Neural-network predictions (not first-principles results):

Q: What does ML-r²SCAN+rVV10 give for trigonal ordered YTe0.75Se0.25 (space group P-3m1)?
A: The lowest principal unscreened plasma frequency is 1.75 eV.

Task: estimate the ML-r2SCAN result for orthorhombic AlV6Ge (space group Cmmm).
Answer: lowest principal unscreened plasma frequency 2.37 eV

Task: estimate the ML-r²SCAN+rVV10 result for rhombohedral ZnAs3S8 (space group R-3m).
Answer: lowest principal unscreened plasma frequency 1.30 eV

Q: What does ML-r²SCAN+rVV10 give for trigonal Ga6Ti2Sc9Te3Se5 (space group P3m1)?
A: The lowest principal unscreened plasma frequency is 0.94 eV.

Q: What does ML-r2SCAN give for LiY16Tl7F16 (space group I4/mmm)?
A: The lowest principal unscreened plasma frequency is 0.43 eV.

Q: What does ML-r2SCAN give for Y2Al (space group Pnma)?
A: The lowest principal unscreened plasma frequency is 1.96 eV.

Task: estimate the ML-r2SCAN result for tetragonal Rh7Fe (space group I4/mmm).
Answer: lowest principal unscreened plasma frequency 4.47 eV

Task: estimate the ML-r2SCAN result for tetragonal Ir3NiCo2Sb4 (space group P-4m2).
Answer: lowest principal unscreened plasma frequency 2.78 eV

Task: estimate the ML-r2SCAN result for In2SnPd24 (space group C2/m).
Answer: lowest principal unscreened plasma frequency 3.65 eV

Task: estimate the ML-r2SCAN result for monoclinic La5SbIr2 (space group Cm).
Answer: lowest principal unscreened plasma frequency 1.59 eV

Task: estimate the ML-r²SCAN+rVV10 result for rhombohedral RhSeO (space group R3m).
Answer: lowest principal unscreened plasma frequency 1.85 eV

Task: estimate the ML-r2SCAN result for Pd5SnP (space group P4/mmm).
Answer: lowest principal unscreened plasma frequency 4.21 eV

Q: What does ML-r2SCAN give for trigonal NiTaAs2 (space group P-3m1)?
A: The lowest principal unscreened plasma frequency is 4.68 eV.

Task: estimate the ML-r2SCAN result for Pt7Zn2Sb (space group I4/mmm).
Answer: lowest principal unscreened plasma frequency 3.51 eV

Q: What does ML-r2SCAN give for InCu3Zn3 (space group P63/m)?
A: The lowest principal unscreened plasma frequency is 6.86 eV.

Q: What does ML-r2SCAN give for tetragonal PdRhTi (space group I4mm)?
A: The lowest principal unscreened plasma frequency is 3.45 eV.